ML estimates for materials that may not exist (not first-principles results):

Compound & Space group & Case & Method & Remark & Result \\
\hline
triclinic YCNO2F6 & P1, triclinic & (10-2) facet, from the bulk band edges & ML-HSE06 & - & IP 10.11 eV \\
tetragonal SrGaInSe4 & P4/nbm, tetragonal & neutral Ga vacancy defect, Ga-rich & ML-r²SCAN+rVV10 & - & formation enthalpy 4.36 eV \\
orthorhombic Ag3AlF6 & Pna2_1, orthorhombic & - & ML-r2SCAN & - & m_h 14.7 m0 \\
rhombohedral ZnBi2Al2O7 & R32, rhombohedral & - & ML-r2SCAN & - & static k value 11.3 \\
junction between SrZrxSn1−xO3 (x = 0.25) and NaTaO3 on Ba0.5Ca0.5Hf0.75Ge0.25O3(001) & - & - & an ML model of a dielectric-dependent hybrid + SOC & this method failed a lab check & VBO (SrZr0.25Sn0.75O3 − NaTaO3) -0.49 eV \\
1L-h-BN on a TiS2 electrode & - & - & ML-r²SCAN+rVV10 with HSE06 band edges & this method failed a lab check & n-type Schottky barrier 3.99 eV \\
D03 LaMg3(111) contact on orthorhombic BaTiO3(100) & - & - & ML-r²SCAN+rVV10 with HSE06 band edges & this method failed a lab check & n-type Schottky barrier 0.15 eV \\
orthorhombic CdSbSe & Pnma, orthorhombic & - & ML-HSE06 with spin-orbit coupling where it matters, averaged at 300 K, over all directions & - & average effective mass of holes with the HSE06 hybrid functional 0.34 m0 \\
hexagonal Ba4Mg3F14 & P-62m, hexagonal & - & ML-r2SCAN & without LO-TO splitting & top zone-centre optical mode 525 1/cm \\
trigonal Pr2PH2Br & P-3m1, trigonal & - & ML-r2SCAN & - & m_h 0.47 m0 \\
junction between KxNa1−xTaO3 (x = 0.5) and Sr0.5Pb0.5Zr0.25Ti0.75O3 on NdGaO3(001) & - & - & an ML model of a dielectric-dependent hybrid + SOC & this method failed a lab check & CBO (Sr0.5Pb0.5Zr0.25Ti0.75O3 − K0.5Na0.5TaO3) -0.16 eV \\
monoclinic NH4La(TeO4)2 & P2_1/m, monoclinic & - & ML-r2SCAN & - & formation energy -1.43 eV per atom \\
tetragonal RaGeSi3O9 & I4/m, tetragonal & - & ML-HSE06 & - & optical permittivity ε_opt 2.83 \\
orthorhombic La3C2N4 & Immm, orthorhombic & - & ML-r2SCAN & - & unscreened plasma frequency 2.55 eV \\
hexagonal Mg(10-11) contact on tetragonal Si3Ge(112) [diamond structure (110)] & - & - & ML-r²SCAN+rVV10 with HSE06 band edges & this method failed a lab check & n-type Schottky barrier 0.39 eV \\
Mg3Ag2Zn3 & Pmmm & - & ML-HSE06 & - & predicted energy gap 0.00 eV \\
B5O3N3 & P-62m & - & ML-r²SCAN and HSE06 & - & optical permittivity ε_opt 2.97 \\
monoclinic RuTaO5 & P2_1/m, monoclinic & - & ML-r²SCAN+rVV10 & - & K_0 143 GPa \\
Zr-terminated SrZrO3(010) (orthorhombic perovskite type) covered by Cu(111) & - & - & ML-r²SCAN+rVV10 with HSE06 band edges & - & n-type Schottky barrier 2.06 eV \\
rhombohedral Sr2Pd3Ag & R-3m, rhombohedral & pair of Sr_Pd and Pd_Sr antisite defects, charge: 0 & ML-r2SCAN & - & antisite pair formation energy (nearby sites) 2.53 eV \\
hexagonal RbPb(CO3)Br & P-6m2, hexagonal & - & ML-r2SCAN & - & predicted energy gap 3.72 eV \\
amorphous W85Al15 oxide & - & - & ML-r²SCAN with HSE06's shift & a learned potential made the glass; this method failed a lab check & predicted Tauc band gap 4.07 eV \\
P4/mbm Nb3Si2(111) on I41/a CaWO4(001) & - & - & ML-r²SCAN+rVV10 with HSE06 band edges & this method failed a lab check & n-type Schottky barrier 0.87 eV \\
Ta3N5 & Cmcm & interstitial Li & ML-r²SCAN with HSE06 band edges & further charges may be stable & donor level (0/+1) above E_v 2.28 eV \\